Estimated by a model fitted to DFT

- cuprite copper(I) oxide in #224, cobalt hopping between interstitial positions, q = +1: estimated DFT-HSE06 migration barrier 0.61 eV
- β-gallium(III) oxide in #12, vacancy-assisted diffusion of substitutional manganese on gallium sites, q = -3: surrogate DFT-HSE06 migration barrier 2.07 eV
- bixbyite scandia in #206, hafnium hopping between interstitial positions, q = +2: ML-DFT-r2SCAN migration barrier 2.24 eV
- ZrO2 in P42/nmc, Ag migration by the interstitial mechanism, tetragonal, charge +1: surrogate DFT-r2SCAN migration barrier 1.63 eV
- zinc-blende boron nitride in #216, lanthanum hopping between interstitial positions, q = +3: ML-estimated DFT-r2SCAN migration barrier 3.07 eV
- Al2O3 in C2/m, P migration by the vacancy mechanism, θ-phase, on Al's site, paired with a vacancy of Al, charge -1: estimated DFT-r2SCAN migration barrier 3.68 eV
- polar orthorhombic hafnia in #29, bismuth hopping between interstitial positions, q = +3: estimated DFT-r2SCAN migration barrier 2.17 eV
- rhombohedral LAO in #167, tantalum hopping between interstitial positions, q = +3: surrogate DFT-r2SCAN migration barrier 2.12 eV
- zinc-blende gallium antimonide in #216, vacancy-assisted diffusion of substitutional tin on gallium sites, q = -1: ML-DFT-r2SCAN migration barrier 1.73 eV
- garnet YAG in #230, carbon hopping between interstitial positions, q = -2: ML-predicted DFT-HSE06 migration barrier 1.41 eV
- SiO2 in P3221, Al migration by the interstitial mechanism, α-quartz, charge -1: ML-predicted DFT-r2SCAN migration barrier 1.46 eV
- bixbyite yttria in #206, chlorine hopping between interstitial positions, q = -1: ML-predicted DFT-HSE06 migration barrier 1.6 eV